Estimates for ideal, clean interfaces

cubic Pd(100)/cubic NbC(100) stack; surrogate r2SCAN+rVV10; work of separation (WoS): 3.14 J/m2
hexagonal Y5Si3(10-10)/tetragonal LaOBr(001) stack; surrogate r2SCAN+rVV10 (remark: this method failed a lab check: work of separation); work of separation (WoS): 0.64 J/m2
Pnma CaZrO3(100) on P-4m2 Ga2AsP(100) [zincblende (110)]; surrogate r2SCAN+rVV10; work of separation (WoS): 1.4 J/m2
cubic BP(110)/SnSe(100) (Pnma) stack; surrogate r2SCAN+rVV10; work of separation (WoS): 0.8 J/m2